# Estimates from a network trained on simulations for possibly hypothetical materials (not first-principles results)

[ML-r2SCAN and r2SCAN+rVV10] O4Se2W3 (No. 156): static dielectric constant ε0 = 11.2
[ML-r2SCAN and HSE06] NaO5RbTmV (No. 129): static dielectric constant ε0 = 10.2
[ML-r2SCAN] Cl4ORu (No. 79): static dielectric constant ε0 = 6.9
[ML-r2SCAN] Al2AsP (No. 122): static dielectric constant ε0 = 10.0
[ML-r2SCAN and r2SCAN+rVV10] barium tungsten sulfide Ba2WS5 (No. 8): static dielectric constant ε0 = 17.3
[ML-r2SCAN+U and HSE06] calcium niobium oxide Ca4Nb2O9 (No. 165): static dielectric constant ε0 = 13.9
[ML-r2SCAN+U and HSE06] B2CoO18Pt3V3 (No. 102): static dielectric constant ε0 = 21.4
[ML-r2SCAN] BMgNaO3 (No. 12): static dielectric constant ε0 = 7.4